Calculated results with some random noise added

According to approximate r2SCAN, the +1 state of interstitial Br in WS2 (P63/mmc) (bulk 2H) has a long-range migration barrier (within the (0 0 1) plane) of 0.15 eV.
At the approximate HSE06 level, one Cl atom in place of a host O atom and a single Ge atom replacing Zr side by side in monoclinic ZrO2 (P21/c) shows a binding energy (attraction positive) for Cl_O(+1) + Ge_Zr(-2) → Cl_O–Ge_Zr(-1) of 0.81 eV.
At the approximate HSE06 level, a complex of Ge substituting for Si and a single Au atom replacing Si at nearest-neighbour separation in diamond cubic Si (Fd-3m) shows a +1/0 thermodynamic level (from VBM) of -0.12 eV.
According to approximate r2SCAN, interstitial Al atoms [+3] in CaF2 (fluorite-type) (remark: 2 of the search's elastic bands or relaxations gave no result, which could hide a lower path) has a rate-limiting migration barrier (in all three dimensions) of 1.74 eV.
According to approximate HSE06, Ge occupying one Al site in the first coordination shell of the Li-on-Al substitution in wurtzite AlN has a charge-conserving binding energy for Ge_Al(+1) + Li_Al(0) → Ge_Al–Li_Al(+1) of 0.4 eV.
According to approximate HSE06, a complex of F substituting for O and a Sc_Hf substitution in monoclinic HfO2 has a neutral-state association energy of 5.78 eV.
At the approximate r2SCAN level, O migration by the vacancy mechanism in SiC (P63mc) (4H, on C's site, paired with a vacancy of C, charge 0) shows a long-range migration barrier (within the (0 0 1) plane) of 3.14 eV.
At the approximate HSE06 level, a nearest-neighbor pair of Si in place of one B atom and a Be_B substitution in bulk hexagonal BN (remark: Be_B–Si_B(-2) may not be converged) shows a 0/-2 thermodynamic level (from VBM) of 4.18 eV.
At the approximate r2SCAN level, interstitially diffusing H carrying total charge +1 in BAs (F-43m) (zinc-blende) shows a migration enthalpy (in all three dimensions) of 1.03 eV.
According to approximate HSE06, the nearest-neighbour configuration of a vacancy on the Zn sublattice and the Zn vacancy in crystalline InGaZnO4, with Ga and Zn ordered in rows (remark: v_Zn–v_Zn can rearrange into a lower defect) has a fixed-charge binding energy for v_Zn(-2) + v_Zn(-1) → v_Zn–v_Zn(-3) of 0.09 eV.
According to approximate HSE06, Mn replacing a Ga atom paired with a Be interstitial in wurtzite GaN has a binding energy (positive if they attract) (Mn_Ga(0) + Be_i(+2) → Mn_Ga–Be_i(+2)) of 0.59 eV.
According to approximate HSE06, an aluminum atom occupying a silicon site next to a vacancy on the oxygen site in HfSiO4 (I41/amd) has a -2/-3 thermodynamic level (from VBM) of 6.64 eV.
At the approximate HSE06 level, the Si_As substitutional defect as a nearest neighbour of a vacancy on the Ga sublattice in zinc-blende GaAs (F-43m) (remark: Si_As–v_Ga can rearrange into a lower defect; v_Ga can rearrange into a lower defect) shows a complex binding energy with E_F at mid-gap of -0.02 eV.
At the approximate HSE06 level, a nearest-neighbor pair of substitutional N on the O sublattice and a Ca atom occupying an Y site in cubic Y2O3 (Ia-3) shows a transition level above valence band (+3/+2) of 1.28 eV.
According to approximate HSE06, Ga on the Ge site paired with a Ge vacancy [-5] in GeO2 (P42/mnm) (rutile) (remark: The guest and the vacancy have formal charges of one sign, so they may repel, and be kept together only by the definition) has a rate-limiting migration barrier (along [1 -1 0]) of 2.25 eV.
At the approximate HSE06 level, a complex of substitutional C on the O sublattice and Ti substituting for Al in α-Al2O3 (remark: C_O–Ti_Al(-3) has rearranged away from the named sites) shows a transition level above valence band (-2/-3) of 7.58 eV.
According to approximate HSE06, an empty O lattice site as a nearest neighbour of a single O vacancy in beta-Ga2O3 (C2/m) (remark: v_O–v_O(+4) has rearranged away from the named sites) has a fixed-charge binding energy (q = +4) of -1.28 eV.
At the approximate r2SCAN level, O on interstitial sites in hcp Ti shows a migration barrier (in all three dimensions) of 2.18 eV.
According to approximate HSE06, Al on La's site next to N on O's site in hexagonal La2O3 (remark: the host may rearrange around N_O(+2)) has a binding energy associated with Al_La(0) + N_O(+2) → Al_La–N_O(+2) of 1.2 eV.
According to approximate r2SCAN, diffusing K interstitials in the +1 charge state in rock-salt MgO (remark: The lowest form's or the saddle's largest moves, in the smaller cell and then in HSE06, add up to over 0.8 Å, so HSE06's value is less sure) has a hopping barrier for long-range diffusion (in all three dimensions) of 1.27 eV.
According to approximate r2SCAN, mobile interstitial Cl carrying total charge +1 in ZnSe (F-43m) (zinc-blende) has a migration barrier (in all three dimensions) of 0.36 eV.
According to approximate HSE06, Mg on In's site next to N on O's site in bixbyite In2O3 (remark: at or just beyond a band edge in HSE06) has a thermodynamic charge transition level (-1/-2) from the valence band of 2.47 eV.
According to approximate HSE06, Si occupying one N site directly beside the Hf-on-Si substitution in β-Si3N4 has a ε(-1/-2) above the valence band maximum of 5.11 eV.
According to approximate r2SCAN, the +1 state of As in interstitial configuration in WSe2 (P63/mmc) (bulk 2H, unpaired electrons: 2) (remark: r2SCAN's barrier changed by -0.17 eV from the smaller supercell to the larger, so it may not be converged in the cell's size) has an activation energy for migration (within the (0 0 1) plane) of 0.37 eV.
According to approximate HSE06, the As_Ge-N_Ge complex in diamond-cubic Ge (Fd-3m) has a charge-conserving binding energy for As_Ge(+1) + N_Ge(-1) → As_Ge–N_Ge(0) of 0.92 eV.
According to approximate HSE06, substitutional Zn on the Sn site and the Ga-on-Sn substitution on neighbouring sites in rutile SnO2 has a fixed-charge binding energy (q = -3) of -0.63 eV.
According to approximate HSE06, the Zn_Ga-V_As complex in CuAu-I ordered InGaAs2 (P-4m2) (an ordered alloy) has a transition level above valence band (+2/0) of 0.27 eV.
According to approximate r2SCAN, interstitial Al atoms, q = +1 in MoS2 (bulk 2H) has a migration energy (within the (0 0 1) plane) of 1.33 eV.
According to approximate HSE06, substitutional Be on the Ga site adjacent to Be substituting for Ga in zinc-blende GaSb has a Fermi-level-dependent binding energy at mid-gap of -0.07 eV.
At the approximate HSE06 level, substitutional Ti on the Hf sublattice beside La in place of one Zr atom in Hf0.5Zr0.5O2 in hafnia's polar orthorhombic form, with Hf and Zr in alternate (001) planes (remark: the host may rearrange around La_Zr–Ti_Hf(+1)) shows a (+1/0) level measured from the valence band maximum of 0.4 eV.
At the approximate HSE06 level, Mg occupying one C site and B substituting for C side by side in cubic diamond (C) shows a pair binding energy for a Fermi level at the conduction band's bottom of -3.33 eV.